Machine-learning estimates, not calculations

crystal; symmetry; system; theory; remark; result
CuAu-type In₀.₅Ga₀.₅As; -; hafnium-for-indium substitution neighboring a rhenium-for-gallium substitution (Hf_In–Re_Ga), ordered alloy; ML-HSE06 hybrid DFT; shallow levels aren't counted; transition level ε(2+/+) measured down from the CBM 0.46 eV
α-Al₂O₃; R3̄c; hydrogen interstitial neighboring the lithium interstitial (Hᵢ–Liᵢ); ML-estimated HSE06 hybrid DFT; shallow levels aren't counted; transition level ε(0/2-) measured down from the CBM 0.02 eV
ordered Hf₀.₅Zr₀.₅O₂; Pc; tantalum-for-zirconium substitution neighboring a titanium-for-hafnium substitution (Ta_Zr–Ti_Hf), ordered alloy; estimated HSE06 hybrid DFT; shallow levels aren't counted; transition level ε(3-/5-) measured down from the CBM 0.08 eV
zinc blende GaAs; F4̄3m; fluorine-for-arsenic substitution neighboring an oxygen-for-arsenic substitution (F_As–O_As); ML-HSE06 hybrid DFT; shallow levels aren't counted; transition level ε(3+/+) measured down from the CBM 1.07 eV
ZrSiO₄; I4₁/amd; boron-for-zirconium substitution neighboring the vanadium interstitial; ML-estimated HSE06 hybrid DFT; shallow levels aren't counted; transition level ε(2-/3-) measured down from the CBM 0.26 eV
c-BN; -; strontium-for-boron substitution neighboring the carbon interstitial (Sr_B–Cᵢ); surrogate HSE06 hybrid DFT; shallow levels aren't counted; transition level ε(-/2-) measured down from the CBM 0.64 eV
diamond cubic Si; Fd-3m; interstitial Si next to interstitial vanadium (V, which isn't a vacancy); ML-predicted HSE06 hybrid DFT; shallow levels aren't counted; transition level ε(0/-) measured down from the CBM 0.04 eV
w-AlN; -; boron-for-aluminum substitution neighboring the chlorine interstitial (B_Al–Clᵢ); ML-predicted HSE06 hybrid DFT; shallow levels aren't counted; transition level ε(0/-) measured down from the CBM 2.03 eV
3C-SiC; F4̄3m; sulfur-for-carbon substitution neighboring the iron interstitial (S_C–Feᵢ); ML-estimated HSE06 hybrid DFT; shallow levels aren't counted; transition level ε(3+/2+) measured down from the CBM 1.53 eV
bixbyite In₂O₃; Ia3̄; hafnium-for-indium substitution neighboring a vacancy on the indium sublattice (Hf_In–V_In); ML-predicted HSE06 hybrid DFT; shallow levels aren't counted; transition level ε(2+/+) measured down from the CBM 2.11 eV
cubic CeO₂; -; carbon-for-oxygen substitution neighboring a scandium-for-cerium substitution (C_O–Sc_Ce); estimated HSE06 hybrid DFT; shallow levels aren't counted; transition level ε(3+/+) measured down from the CBM 1.07 eV
diamond-cubic Ge; Fd3̄m; bismuth substitutional neighboring the copper interstitial (Bi_Ge–Cuᵢ); ML-estimated HSE06 hybrid DFT; shallow levels aren't counted; transition level ε(2+/0) measured down from the CBM 0.14 eV
monoclinic ZrO₂; -; aluminum-for-zirconium substitution neighboring a zinc-for-zirconium substitution (Al_Zr–Zn_Zr); estimated HSE06 hybrid DFT; shallow levels aren't counted; transition level ε(2+/+) measured down from the CBM 4.92 eV
zinc blende Si₀.₅Ge₀.₅; F4̄3m; aluminum-for-silicon substitution neighboring a fluorine-for-germanium substitution (Al_Si–F_Ge), ordered alloy; ML-HSE06 hybrid DFT; shallow levels aren't counted; transition level ε(+/0) measured down from the CBM 0.6 eV
anatase TiO₂; -; tellurium-for-oxygen substitution neighboring the hydrogen interstitial (Te_O–Hᵢ); estimated HSE06 hybrid DFT; shallow levels aren't counted; transition level ε(7+/5+) measured down from the CBM 2.26 eV
beta-Ga₂O₃; C2/m; sodium-for-gallium substitution neighboring a gallium self-interstitial (Na_Ga–Gaᵢ); ML-HSE06 hybrid DFT; shallow levels aren't counted; transition level ε(2+/+) measured down from the CBM 3.55 eV